Surrogate-model predictions for known or invented materials:

We ran ML-r2SCAN with HSE06 band edges on Ni3Si on diamond(110) (remark: this method failed a lab check) and found that its electron barrier is 4.4 eV. When TaIr on ZnO(0001) is calculated with ML-r2SCAN with HSE06 band edges (remark: this method failed a lab check), the electron barrier is -0.6 eV. When ScAs on AlN(000-1) is calculated with ML-r2SCAN with HSE06 band edges (remark: this method failed a lab check), the electron barrier is 2.4 eV. We ran ML-r2SCAN with HSE06 band edges on ZrC on Si(110) (remark: this method failed a lab check) and found that its electron barrier is 0.5 eV.